README: all listed values are machine-learned estimates of what the stated method would give and should not be cited as calculations or measurements. Some random noise has been added.

As for the Ag(111)/B-terminated TaB2(0001) interface after the addition of a sheet density of 8.7e14 C atoms per cm² (remark: not checked against measurements), the relaxed work of separation with ML-estimated r²SCAN comes out at 1.16 J m-2.
The ML-estimated HSE06 pairing energy (neutral defects, > 0 is attractive) for a defect pair of a S atom occupying a Se lattice site and interstitial O in 2H-WSe<sub>2</sub> is 0.2 eV.
Evaluating the trap binding energy (last interstitial only, all species neutral, positive if trapped) for the complex formed when an interstitial Zr atom joins a cluster of two Al substituted next to a vacancy in diamond-cubic Ge (Fd-3m) with ML-estimated HSE06 gives 2.3 eV.
The short answer is that the ML-estimated r2SCAN+rVV10 relaxed separation work (lower of the values for leaving the impurity on the film or on the substrate) for Ti-terminated TiB2(0001) coated with CuAu(101), with 9.5e14 H atoms per square centimetre at the boundary (remark: this method has passed no lab check, and failed one on pairs that react) is 2.30 J m-2.
Our ML-estimated r²SCAN estimate of the film-substrate work of separation (including relaxation, with the impurity remaining on the surface where it is more stable) for Na(110) deposited over B at 1/3 monolayer coverage on B-terminated ZrB2(0001) (remark: not checked against measurements) is 1.5 J m-2.
The ML-estimated r²SCAN data give the work of separation for a layer of Pd(001) on a substrate of SrMoO3(110) with H at a coverage of 1/4 ML sandwiched between them (remark: not checked against measurements) as 1.1 J m-2.
The ML-estimated r²SCAN functional places the work of separation for an overlayer of Au(111) on Ta3N5(011) with 10.7 O atoms per square nanometre at the buried interface (remark: not checked against measurements) at 0.86 J m-2.
ML-estimated r²SCAN interfacial segregation energy for one O atom in an interstitial position at the interface between Re (hcp) and Si(111) (remark: an idealized interface): -0.1 eV.
Our ML-estimated HSE06 estimate of the binding energy (cost of moving the two defects far apart, all species neutral) for the product of the Ti adatom falling into the V_Mo defect in 1L MoS2 is 7.9 eV.
For vanadium on Ge's site next to Y on Ge's site in diamond-cubic Ge (Fd-3m), the binding energy (positive if they attract) (between neutral defects) expected from ML-estimated HSE06 is 2.73 eV.
Based on ML-estimated HSE06, the E_bind for neutral defects (positive means attraction) for a nearest-neighbor Cu_{Ge}–Mg_{Si} pair in zinc-blende SiGe (ordered alloy) is estimated at 1.45 eV.
The interfacial segregation energy for the Cl interstitial at the buried interface of BaSi6-covered Si(001) (remark: an idealized interface), according to ML-estimated r²SCAN, is -5.6 eV.
In the case of Au(111) in contact with NiGe(011) across an interface containing 7.5 atoms of H per square nanometre (remark: this method has passed no lab check, and failed one on pairs that react), the relaxed film-substrate work of separation from ML-estimated r2SCAN+rVV10 is 1.38 J m-2.
